Machine-learning estimates, not calculations

Within ML-HSE06, Te substituting for O neighboring the N interstitial in ferroelectric orthorhombic HfO2 (remark: shallow levels aren't counted) is found to have a transition level ε(7+/5+) measured from the VBM of 0.63 eV.